- amorphous Hf81Ta15La4 oxide: ML-r2SCAN meta-GGA (remark: a learned potential made the glass) total dielectric constant (electronic + ionic) 19.6
- amorphous Hf$_{26.5}$Y$_{7.5}$Zr$_{5.5}$O$_{30.2}$N$_{30.2}$: ML-r2SCAN meta-GGA (remark: a learned potential made the glass) total dielectric constant (electronic + ionic) 24.6
- amorphous Si/Al-doped HfO$_{2}$ (12 cation % Si and 9 cation % Al): ML-r2SCAN meta-GGA (remark: a learned potential made the glass) total dielectric constant (electronic + ionic) 15.9
- amorphous Si85Mo15 oxide: ML-r2SCAN meta-GGA (remark: a learned potential made the glass) total dielectric constant (electronic + ionic) 4.51
- amorphous Al56Fe28La16 oxynitride with 23% N: ML-r2SCAN meta-GGA (remark: a learned potential made the glass) total dielectric constant (electronic + ionic) 13.9
- amorphous As56Si20La24: ML-r2SCAN meta-GGA (remark: a learned potential made the glass) total dielectric constant (electronic + ionic) 19.6
- amorphous indium-germanium-tellurium (8 at.% In, 18 at.% Ge and 74 at.% Te): ML-r2SCAN meta-GGA (remark: a learned potential made the glass) total dielectric constant (electronic + ionic) 29.6
- amorphous Mo44Zr40N16 at 2.339 g/cm³: ML-r2SCAN meta-GGA (remark: a learned potential made the glass) total dielectric constant (electronic + ionic) 17.6
- amorphous Si$_{25.1}$B$_{9.7}$Al$_{2.6}$O$_{50}$N$_{12.5}$: ML-r2SCAN meta-GGA (remark: a learned potential made the glass) total dielectric constant (electronic + ionic) 4.49
- amorphous B$_{21.8}$Si$_{19.4}$O$_{33.5}$N$_{25.3}$: ML-r2SCAN meta-GGA (remark: a learned potential made the glass) total dielectric constant (electronic + ionic) 4.70
- amorphous W$_{16.5}$Si$_{8.5}$Al$_{3.4}$O$_{71.6}$: ML-r2SCAN meta-GGA (remark: a learned potential made the glass) total dielectric constant (electronic + ionic) 6.93
- amorphous Zr49Al41Ti10 oxide: ML-r2SCAN meta-GGA (remark: a learned potential made the glass) total dielectric constant (electronic + ionic) 17.7
- amorphous Si$_{32.8}$Al$_{6.7}$O$_{30.3}$N$_{30.3}$: ML-r2SCAN meta-GGA (remark: a learned potential made the glass) total dielectric constant (electronic + ionic) 6.88
- amorphous germanium-selenium-sulfur (13 at.% Ge, 61 at.% Se and 26 at.% S): ML-r2SCAN meta-GGA (remark: a learned potential made the glass) total dielectric constant (electronic + ionic) 6.71
- amorphous Sn$_{16.7}$In$_{11.4}$W$_{5.4}$O$_{66.6}$: ML-r2SCAN meta-GGA (remark: a learned potential made the glass) total dielectric constant (electronic + ionic) 15.3
- amorphous Si37Ge36Te27: ML-r2SCAN meta-GGA (remark: a learned potential made the glass) total dielectric constant (electronic + ionic) 18.7
- amorphous Pb87H7N6 at 2.337 g/cm³: ML-r2SCAN meta-GGA (remark: a learned potential made the glass) total dielectric constant (electronic + ionic) 24.1
- amorphous Si$_{17.6}$La$_{10.9}$Hf$_{6.7}$O$_{64.9}$: ML-r2SCAN meta-GGA (remark: a learned potential made the glass) total dielectric constant (electronic + ionic) 12.1
- amorphous Si$_{0.932}$N$_{0.068}$:H (12 at.% H, 2.014 g/cc): ML-r2SCAN meta-GGA (remark: a learned potential made the glass) total dielectric constant (electronic + ionic) 13.4
- amorphous La$_{44}$O$_{35.8}$N$_{20.1}$: ML-r2SCAN meta-GGA (remark: a learned potential made the glass) total dielectric constant (electronic + ionic) 28.0
- amorphous niobium-selenium-sulfur (32 at.% Nb, 22 at.% Se and 46 at.% S): ML-r2SCAN meta-GGA (remark: a learned potential made the glass) total dielectric constant (electronic + ionic) 15.8
- amorphous Y$_{20.5}$Hf$_{16.8}$O$_{59.6}$N$_{3.1}$: ML-r2SCAN meta-GGA (remark: a learned potential made the glass) total dielectric constant (electronic + ionic) 19.5
- amorphous Sn$_{22.1}$La$_{10.7}$Bi$_{2.8}$O$_{64.4}$: ML-r2SCAN meta-GGA (remark: a learned potential made the glass) total dielectric constant (electronic + ionic) 17.9
- amorphous Hf-doped MgO (23 cation % Hf): ML-r2SCAN meta-GGA (remark: a learned potential made the glass) total dielectric constant (electronic + ionic) 13.0
- amorphous (Hf$_{0.58}$Si$_{0.26}$Zr$_{0.16}$)O$_{2}$: ML-r2SCAN meta-GGA (remark: a learned potential made the glass) total dielectric constant (electronic + ionic) 14.5
- amorphous In50Mg29Sn21 oxide: ML-r2SCAN meta-GGA (remark: a learned potential made the glass) total dielectric constant (electronic + ionic) 14.5
- amorphous Y/Si-doped HfO$_{2}$ (3 cation % Y and 2 cation % Si): ML-r2SCAN meta-GGA (remark: a learned potential made the glass) total dielectric constant (electronic + ionic) 18.9
- amorphous silicon-tellurium-sulfur (39 at.% Si, 30 at.% Te and 31 at.% S): ML-r2SCAN meta-GGA (remark: a learned potential made the glass) total dielectric constant (electronic + ionic) 7.39
- amorphous Si$_{22.5}$Sn$_{4.6}$W$_{4.6}$La$_{3.5}$O$_{48.7}$N$_{16.2}$: ML-r2SCAN meta-GGA (remark: a learned potential made the glass) total dielectric constant (electronic + ionic) 9.3
- amorphous Si$_{0.449}$C$_{0.204}$N$_{0.347}$:H (51 at.% H, 2.007 g/cc): ML-r2SCAN meta-GGA (remark: a learned potential made the glass) total dielectric constant (electronic + ionic) 5.47
- amorphous Hf$_{24.7}$P$_{6.7}$Al$_{6}$O$_{36.9}$N$_{25.6}$: ML-r2SCAN meta-GGA (remark: a learned potential made the glass) total dielectric constant (electronic + ionic) 17.7
- amorphous Ge15Nb3Te65S17: ML-r2SCAN meta-GGA (remark: a learned potential made the glass) total dielectric constant (electronic + ionic) 24.7